Formula & Method & Remark & Formation energy [eV/atom] \\
\hline
Sr-Si-Ta-O glass (cation ratio Sr:Si:Ta = 60:29:11) & ML-r2SCAN & a learned potential made the glass & -3.2 \\
amorphous Mg56Si44 oxynitride with 11% N & ML-r2SCAN & a learned potential made the glass & -2.7 \\
germanium-tellurium glass (41 at.% Ge and 59 at.% Te) & ML-r²SCAN+D3 & a learned potential made the glass & 0.1 \\
Si18.8Ta12.3La3.1O51.3N14.5 glass & ML-r2SCAN & a learned potential made the glass & -2.5 \\
amorphous Si55La38Sc7 oxynitride with 40% N & ML-r2SCAN & a learned potential made the glass & -2.5 \\
(La0.38Ga0.34Sc0.28)2O3 glass & ML-r2SCAN & a learned potential made the glass & -3.1 \\
Sc-Si-Ti-O glass (cation ratio Sc:Si:Ti = 48:34:18) & ML-r2SCAN & a learned potential made the glass & -3.3 \\
silicon-arsenic-tellurium-selenium glass (9 at.% Si, 3 at.% As, 81 at.% Te and 7 at.% Se) & ML-r²SCAN+D3 & a learned potential made the glass & 0.1 \\
amorphous As25Ga16Te59 & ML-r²SCAN+D3 & a learned potential made the glass & 0.0 \\
gallium-germanium-arsenic-sulfur glass (9 at.% Ga, 6 at.% Ge, 31 at.% As and 54 at.% S) & ML-r²SCAN+D3 & a learned potential made the glass & -0.2 \\
Si29.6La7.4O48.5N14.5 glass & ML-r2SCAN & a learned potential made the glass & -2.6 \\
amorphous As13Ge29S58 & ML-r²SCAN+D3 & a learned potential made the glass & -0.2 \\
silicon-phosphorus-sulfur glass (16 at.% Si, 11 at.% P and 73 at.% S) & ML-r²SCAN+D3 & a learned potential made the glass & -0.4 \\
Si29.8Mg8.9O47.2N14.1 glass & ML-r2SCAN & a learned potential made the glass & -2.4 \\
La-Si-Al-O glass (cation ratio La:Si:Al = 54:31:15) & ML-r2SCAN & a learned potential made the glass & -3.4 \\
Sc-doped SiO2 glass (3 cation % Sc) & ML-r2SCAN & a learned potential made the glass & -2.9 \\
amorphous Ge30Si13Sb11S46 & ML-r²SCAN+D3 & a learned potential made the glass & -0.3 \\
amorphous Ge44Te56 & ML-r²SCAN+D3 & a learned potential made the glass & 0.0 \\
Si27.2Sr13.4O42.8N16.6 glass & ML-r2SCAN & a learned potential made the glass & -2.5 \\
gallium-germanium-antimony-sulfur glass (23 at.% Ga, 11 at.% Ge, 6 at.% Sb and 60 at.% S) & ML-r²SCAN+D3 & a learned potential made the glass & -0.5 \\
gallium-germanium-tellurium-selenium glass (12 at.% Ga, 7 at.% Ge, 30 at.% Te and 51 at.% Se) & ML-r²SCAN+D3 & a learned potential made the glass & -0.2 \\
gallium-germanium-antimony-sulfur glass (20 at.% Ga, 35 at.% Ge, 12 at.% Sb and 33 at.% S) & ML-r²SCAN+D3 & a learned potential made the glass & -0.2 \\
germanium-silicon-arsenic-selenium-sulfur glass (5 at.% Ge, 8 at.% Si, 53 at.% As, 9 at.% Se and 25 at.% S) & ML-r²SCAN+D3 & a learned potential made the glass & -0.1 \\
Si-Al-Sc-Ti-O glass (cation ratio Si:Al:Sc:Ti = 55:30:10:5) & ML-r2SCAN & a learned potential made the glass & -3.1 \\
Si-Y-Sc-Sr-O glass (cation ratio Si:Y:Sc:Sr = 35:29:21:15) & ML-r2SCAN & a learned potential made the glass & -3.4 \\
amorphous Y50Sr41As9 oxide & ML-r2SCAN & a learned potential made the glass & -3.2 \\
Ta20.8Si10.2O62.1N6.9 glass & ML-r2SCAN & a learned potential made the glass & -2.7 \\
germanium-silicon-selenium-sulfur glass (9 at.% Ge, 32 at.% Si, 35 at.% Se and 24 at.% S) & ML-r²SCAN+D3 & a learned potential made the glass & -0.4 \\
amorphous Ge32Te47S21 & ML-r²SCAN+D3 & a learned potential made the glass & 0.0 \\
amorphous As67Sr33 oxide & ML-r2SCAN & a learned potential made the glass & -2.3 \\
amorphous Si80Mg20 oxynitride with 8% N & ML-r2SCAN & a learned potential made the glass & -2.7 \\
germanium-arsenic-tellurium-sulfur glass (10 at.% Ge, 10 at.% As, 27 at.% Te and 53 at.% S) & ML-r²SCAN+D3 & a learned potential made the glass & 0.0 \\